At the ML-r2SCAN level, Si5InSr (P4/mmm) shows an elastic stiffness constant C44 of 31 GPa.